Machine-learning estimates for possibly hypothetical materials (not first-principles results):

ML-DFT (r2SCAN) run on Li2PtH4 (No. 136) finished: 12 component of the elastic stiffness tensor in Voigt notation = 24 GPa
ML-DFT (r2SCAN) run on Zr3Sc6Zn2Ga (No. 71) finished: 12 component of the elastic stiffness tensor in Voigt notation = 51 GPa
ML-DFT (r2SCAN) run on EuB2BeO5 (No. 14) finished: 12 component of the elastic stiffness tensor in Voigt notation = 68 GPa
ML-r²SCAN+rVV10 run on CuSnS3 (No. 11) finished: 12 component of the elastic stiffness tensor in Voigt notation = 35 GPa
ML-DFT (r2SCAN) run on Sr2CaSb (No. 63) finished: 12 component of the elastic stiffness tensor in Voigt notation = 14 GPa
ML-DFT (r2SCAN) run on ZnInGePd4Pt (No. 123) finished: 12 component of the elastic stiffness tensor in Voigt notation = 143 GPa
ML-DFT (r2SCAN) run on LaZn2Pt (No. 63) finished: 12 component of the elastic stiffness tensor in Voigt notation = 65 GPa
ML-DFT (r2SCAN) run on BaSrZn2Si2 (No. 164) finished: 12 component of the elastic stiffness tensor in Voigt notation = 23 GPa